Surrogate-model predictions for materials that may not exist (not calculations)

Q: What does ML-DFT (r2SCAN) give for (SnO2)0.667(In2O3)0.26(Al2O3)0.073 glass (remark: a learned potential made the glass)?
A: The static relative permittivity εr is 14.8.

Q: What does ML-DFT (r2SCAN) give for In42Si5Te53 glass (remark: a learned potential made the glass)?
A: The static relative permittivity εr is 20.8.

Task: estimate the ML-DFT (r2SCAN) result for (GeO2)0.8(SiO2)0.2 glass (remark: a learned potential made the glass).
Answer: static relative permittivity εr 5.19

Task: estimate the ML-DFT (r2SCAN) result for (Al2O3)0.661(Ta2O5)0.125(SiO2)0.214 glass (remark: a learned potential made the glass).
Answer: static relative permittivity εr 9.1